Values estimated by a neural network for possibly hypothetical materials (not simulated directly):

1. AlB2P3 in Imm2, (011) surface: an ML model of the study of adsorption in HSE06 (starting from r2SCAN+rVV10's structures) ΔE$_{ads}$(CO) at the HSE06 level -1.10 eV